Output of a DFT surrogate for known or invented materials (not simulated directly):

ML-r2SCAN run on a-SiO2/(V,Ce)O_x/a-HfO2 (V:Ce = 75:25 in the interlayer) (remark: a learned potential made the glass; this method failed a lab check; the HfO2 is largely crystalline) finished: gate threshold voltage shift = -0.36 V